Surrogate-model predictions

formula, method, remark, work of separation [J/m²]
Fd-3m LaRu2(111) on F-43m AlP(110), ML-estimated r²SCAN+rVV10, this method failed a lab check: work of separation, 1.81
Pnma SrH2 (011) on an Imma SiB3 (010) substrate, ML-estimated r²SCAN+rVV10, -, 1.68